formula	symmetry	system	functional	result
Zn2MnSnO6	Fm-3m, No. 225	-	ML-r2SCAN+U	mh 2.28 m_0
NaSc2Cd2AgO6	P-1, No. 2	-	ML-r²SCAN	mh 2.02 m_0
Lu2Mn2O5	Pnnm, No. 58	-	ML-r2SCAN+U	mh 4.9 m_0
Y2O2S	P-3m1, No. 164	-	ML-r2SCAN, averaged at 300 K, over all directions	direction-averaged hole mass 1.13 m_0
NaCuZrSe2S	Cmcm	-	ML-r²SCAN	mh 0.54 m_0
C13H12BrThO2	P-1, No. 2	-	ML-r2SCAN+rVV10	mh 7.9 m_0
CsLi2Cl3	Immm	-	ML-r2SCAN+rVV10	mh 1.96 m_0
Ca6AsP2N	P21/c, No. 14	-	ML-r²SCAN	mh 1.39 m_0
RbTbZnTe3	P4, No. 75	-	ML-r2SCAN+rVV10	mh 0.50 m_0
Rb6NbH2Se2I8	R3m	-	ML-r2SCAN+rVV10	mh 10.1 m_0
K2CaAlCrF10	Immm, No. 71	-	ML-r²SCAN	mh 31.4 m_0
NaCuC2	P4/mmm, No. 123	-	ML-r²SCAN	mh 0.94 m_0
C11H20Br2O2	Pc	-	ML-r2SCAN+rVV10	mh 12.4 m_0
Rb3TeO4F	P-43m, No. 215	-	ML-r²SCAN	mh 8.7 m_0
BiZnRuO6	P-31c	-	ML-r²SCAN	mh 3.4 m_0
ordered Cs0.5Na0.5FeCl4	C2/m, No. 12	-	ML-r2SCAN+U+rVV10	mh 5.5 m_0
KMg2NbS4	Ama2, No. 40	carriers: both	ML-HSE06 with spin-orbit coupling where it matters, averaged at 300 K, over all directions	average hole effective mass (HSE06) 0.70 m_0
MnHAs2O7	P21/c	-	ML-r2SCAN+U	mh 9.4 m_0
KGdW2O8	Pbcn, No. 60	-	ML-r²SCAN	mh 4.9 m_0
Ag2TiF8	P-3m1, No. 164	-	ML-r²SCAN	mh 1.29 m_0
Ag2PbS2	P21/c, No. 14	-	ML-r2SCAN+rVV10	mh 0.92 m_0
Fr2Ni3S4	Fmmm, No. 69	-	ML-r2SCAN+rVV10	mh 3.08 m_0
CaGd2O4	Cmcm, No. 63	-	ML-r²SCAN	mh 3.12 m_0
Lu6Be3V2Se8O9	P1	-	an ML model of a calculation of effective masses (r2SCAN on HSE06's structure, without spin-orbit coupling)	direction-averaged hole mass 0.98 m_0